A fitted model's guesses (not simulated directly)

* monolayer SnS/Ni(111): ML-r²SCAN+rVV10 with HSE06 band edges (remark: this method failed a lab check) n-type SBH 0.77 eV
* monolayer ZrNCl on ZrSiSe: ML-r²SCAN+rVV10 with HSE06 band edges (remark: this method failed a lab check) n-type SBH 0.37 eV
* monolayer ZrNCl/graphite: ML-r²SCAN+rVV10 with HSE06 band edges (remark: this method failed a lab check) n-type SBH 0.24 eV
* monolayer BiOI/TiC(100): ML-r²SCAN+rVV10 with HSE06 band edges (remark: this method failed a lab check) n-type SBH -0.18 eV
* monolayer antimonene/Bi(0001): ML-r²SCAN+rVV10 with HSE06 band edges (remark: this method failed a lab check) n-type SBH 0.56 eV
* monolayer Bi2Se3/VN(100): ML-r²SCAN+rVV10 with HSE06 band edges (remark: this method failed a lab check) n-type SBH -0.87 eV
* monolayer ZrS2/TiS2: ML-r²SCAN+rVV10 with HSE06 band edges (remark: this method failed a lab check) n-type SBH 0.86 eV
* monolayer PtTe2/VS2: ML-r²SCAN+rVV10 with HSE06 band edges (remark: this method failed a lab check) n-type SBH 0.91 eV
* monolayer PtTe2/Pt3Sn(111): ML-r²SCAN+rVV10 with HSE06 band edges (remark: this method failed a lab check) n-type SBH 0.86 eV
* monolayer SnSe/Pb(110): ML-r²SCAN+rVV10 with HSE06 band edges (remark: this method failed a lab check) n-type SBH 0.60 eV
* monolayer ZrNCl on CuZn(110): ML-r²SCAN+rVV10 with HSE06 band edges (remark: this method failed a lab check) n-type SBH 0.26 eV
* monolayer GeSe/As(01-12): ML-r²SCAN+rVV10 with HSE06 band edges (remark: this method failed a lab check) n-type SBH 1.17 eV
* monolayer SnS/NiAl(110): ML-r²SCAN+rVV10 with HSE06 band edges (remark: this method failed a lab check) n-type SBH 0.99 eV
* monolayer PtSe2/Sn(101): ML-r²SCAN+rVV10 with HSE06 band edges (remark: this method failed a lab check) n-type SBH 0.73 eV
* monolayer WS2/Cu(110): ML-r²SCAN+rVV10 with HSE06 band edges (remark: this method failed a lab check) n-type SBH 0.56 eV
* monolayer Bi2Te3 on Y(0001): ML-r²SCAN+rVV10 with HSE06 band edges (remark: this method failed a lab check) n-type SBH -0.68 eV